Y0.8B0.2O2.06N0.23 on top of GaN | ML-r2SCAN with hybrid band edges (remark: a learned potential made the glass; this method failed a lab check) | conduction band offset (CBO, barrier for electrons): 1.80 eV